Approximate values: calculated results with some random noise added.

Approximate r²SCAN+rVV10 with HSE06 band edges valence band offset E_v(bottom layer) − E_v(top layer) for a PtSeS/PtSTe van der Waals heterostructure (remark: this method failed a lab check: barrier for holes): 1.83 eV.
For an arsenene/SnS2 van der Waals heterostructure (remark: this method failed a lab check: barrier for holes), approximate r²SCAN+rVV10 with HSE06 band edges gives the valence band offset E_v(bottom layer) − E_v(top layer) as about -1.83 eV.
The predicted highest transition-state energy among solute hops for diffusion of the Ge_Si-V_Si complex in elemental silicon (neutral charge state), using approximate r²SCAN, is 0.0 eV.
We report the approximate r²SCAN migration energy along [0 1 0] for diffusion of the Ge_Si-V_Si complex in orthorhombic nickel monosilicide as 1.1 eV.
The approximate r²SCAN functional places the ΔG_seg (bulk → GB) for Ir alloyed with Cd (T = 550 K) at about -0.6 eV.
The approximate HSE functional places the (0/−) thermodynamic transition level below the conduction band edge for an arsenic substitutional neighboring a silicon interstitial in elemental silicon (remark: As_Si–Si_i(0) has rearranged away from the named sites; As_Si–Si_i(-1) has rearranged away from the named sites) at about 0.3 eV.
Modelling Li on Al's site next to Y on Al's site in wurtzite AlN (P63mc) (remark: the host may rearrange around Li_Al–Y_Al(+1)) with approximate HSE, one finds that the metastable (+/0) thermodynamic transition level above the valence band edge is 1.2 eV.
Approximate HSE | Zn on Ga's site next to a vacancy of O in InGaZnO4 (P2/m, an ordered alloy) | pairing energy (positive = bound) for neutral pair from neutral constituents | about 2.9 eV
For a rhombohedral MoS2(0001)/orthorhombic BaSiN2(010) junction, approximate r²SCAN+rVV10 gives the interface separation energy as about 0.40 J m⁻².
As for a vacancy on the boron sublattice neighboring a hydrogen interstitial in h-boron nitride (P6_3/mmc) (remark: v_B can rearrange into a lower defect), the pairing energy (positive = bound) for V_B′ + H_i× ⇌ (V_B-H_i)′ with approximate HSE comes out at about 5.0 eV.
